Surrogate-model predictions

compound; symmetry; case; theory; result
α-quartz SiO2; -; Na-K pair (Na(Si)–K(i)); estimated DFT-HSE06; binding energy (positive if they attract) (Fermi level at the conduction band's bottom) 0.82 eV
o-HfO2; Pca2_1; vacancy-O pair (Va(Hf)–O(i)); estimated DFT-HSE06; binding energy (positive if they attract) (v_Hf(-4) + O_i(0) → v_Hf–O_i(-4)) 1.3 eV
alpha-Al2O3; R-3c; In-Cu pair (In(Al)–Cu(i)); estimated DFT-HSE06; binding energy (positive if they attract) (between neutral defects) 1.08 eV
β-Ga2O3; -; Cu-Ga pair (Cu(i)–Ga(i)); surrogate DFT-HSE06; binding energy (positive if they attract) (between neutral defects) 1.21 eV
fluorite CaF2; -; Mn-Cu pair (Mn(Ca)–Cu(i)); ML-estimated DFT-HSE06; binding energy (positive if they attract) (Fermi level at the conduction band's bottom) 0.47 eV
4H-SiC; -; C-Ga pair (C(Si)–Ga(C)); ML-predicted DFT-HSE06; binding energy (positive if they attract) (C_Si(0) + Ga_C(0) → C_Si–Ga_C(0)) 1.89 eV
Si; -; Au-Ni pair (Au(Si)–Ni(i)); ML-estimated DFT-HSE06; binding energy (positive if they attract) (Au_Si(0) + Ni_i(0) → Au_Si–Ni_i(0)) 0.64 eV
monoclinic HfZrO4; Pc; Sr-Li pair (Sr(Zr)–Li(i)), ordered alloy; ML-DFT-HSE06; binding energy (positive if they attract) (Sr_Zr(+1) + Li_i(+1) → Sr_Zr–Li_i(+2)) 0.16 eV
cubic Sc2O3; Ia-3; C-H pair (C(i)–H(i)); estimated DFT-HSE06; binding energy (positive if they attract) (C_i(0) + H_i(-1) → C_i–H_i(-1)) 1.5 eV
monoclinic ZrO2; P21/c; Ba on Zr's site next to Sr on Zr's site; ML-predicted DFT-HSE06; binding energy (positive if they attract) (Ba_Zr(0) + Sr_Zr(0) → Ba_Zr–Sr_Zr(0)) 1.54 eV
monoclinic InGaZnO4; P2/m; Mg-Y pair (Mg(In)–Y(Zn)), ordered alloy; ML-DFT-HSE06; binding energy (positive if they attract) (Fermi level at the conduction band's bottom) 0.41 eV
bixbyite In2O3; Ia-3; Zn on In's site next to interstitial Li; surrogate DFT-HSE06; binding energy (positive if they attract) (Zn_In(0) + Li_i(+1) → Zn_In–Li_i(+1)) 0.39 eV
2H-MoS2; P63/mmc; Ga on Mo's site next to Ti on Mo's site; surrogate DFT-HSE06; binding energy (positive if they attract) (Ga_Mo(0) + Ti_Mo(0) → Ga_Mo–Ti_Mo(0)) 0.27 eV
GaN; -; Hf-In pair (Hf(Ga)–In(Ga)); estimated DFT-HSE06; binding energy (positive if they attract) (Fermi level at the conduction band's bottom) 0.02 eV
β-Si3N4; -; Hf-vacancy pair (Hf(Si)–Va(N)); estimated DFT-HSE06; binding energy (positive if they attract) (Hf_Si(0) + v_N(-1) → Hf_Si–v_N(-1)) 2.04 eV
MgO; -; Be-Fe pair (Be(Mg)–Fe(i)); estimated DFT-HSE06; binding energy (positive if they attract) (Fermi level at the conduction band's bottom) 1.17 eV
Ge; -; Te-O pair (Te(Ge)–O(i)); ML-predicted DFT-HSE06; binding energy (positive if they attract) (Fermi level at mid-gap) 0.11 eV
zinc-blende InP; F-43m; interstitial Co next to interstitial H; ML-DFT-HSE06; binding energy (positive if they attract) (Co_i(+1) + H_i(-1) → Co_i–H_i(0)) 0.98 eV
zinc-blende GaSb; F-43m; Ni on Ga's site next to Te on Sb's site; ML-estimated DFT-HSE06; binding energy (positive if they attract) (Ni_Ga(-1) + Te_Sb(+1) → Ni_Ga–Te_Sb(0)) 0.38 eV
zincblende BN; -; Br-H pair (Br(N)–H(i)); ML-estimated DFT-HSE06; binding energy (positive if they attract) (Br_N(0) + H_i(-1) → Br_N–H_i(-1)) 0.84 eV
cassiterite (SnO2); -; Ni-Sr pair (Ni(Sn)–Sr(Sn)); ML-estimated DFT-HSE06; binding energy (positive if they attract) (Ni_Sn(-1) + Sr_Sn(-2) → Ni_Sn–Sr_Sn(-3)) -0.27 eV
hafnon (HfSiO4); -; Re-Ni pair (Re(Si)–Ni(i)); ML-estimated DFT-HSE06; binding energy (positive if they attract) (Re_Si(+1) + Ni_i(+1) → Re_Si–Ni_i(+2)) 0.14 eV
cubic diamond (C); -; Pt-C pair (Pt(C)–C(i)); surrogate DFT-HSE06; binding energy (positive if they attract) (Pt_C(-1) + C_i(0) → Pt_C–C_i(-1)) 4.41 eV
AlN; -; As-P pair (As(N)–P(Al)); ML-predicted DFT-HSE06; binding energy (positive if they attract) (As_N(0) + P_Al(0) → As_N–P_Al(0)) 1.3 eV
hexagonal La2O3; -; F-Ni pair (F(O)–Ni(i)); ML-DFT-HSE06; binding energy (positive if they attract) (Fermi level at the conduction band's bottom) 0.68 eV
alpha-quartz GeO2; -; Lu-vacancy pair (Lu(Ge)–Va(Ge)); estimated DFT-HSE06; binding energy (positive if they attract) (between neutral defects) 2.91 eV
zircon-type ZrSiO4; -; Sn-Fe pair (Sn(Zr)–Fe(i)); surrogate DFT-HSE06; binding energy (positive if they attract) (Sn_Zr(0) + Fe_i(0) → Sn_Zr–Fe_i(0)) 0.53 eV
rutile TiO2; P42/mnm; I on O's site next to interstitial Cl; surrogate DFT-HSE06; binding energy (positive if they attract) (between neutral defects) 0.69 eV
CuAu-type InGaAs2; -; C-Mo pair (C(As)–Mo(In)), ordered alloy; ML-estimated DFT-HSE06; binding energy (positive if they attract) (C_As(-1) + Mo_In(+1) → C_As–Mo_In(0)) 0.3 eV
zincblende ZnS; F-43m; C-F pair (C(S)–F(S)); ML-DFT-HSE06; binding energy (positive if they attract) (C_S(-1) + F_S(+1) → C_S–F_S(0)) 0.74 eV
cubic Y2O3; Ia-3; Ge on Y's site next to Sr on Y's site; ML-predicted DFT-HSE06; binding energy (positive if they attract) (between neutral defects) 4.23 eV
GaAs; -; B-Y pair (B(Ga)–Y(Ga)); ML-estimated DFT-HSE06; binding energy (positive if they attract) (Fermi level at mid-gap) 0.18 eV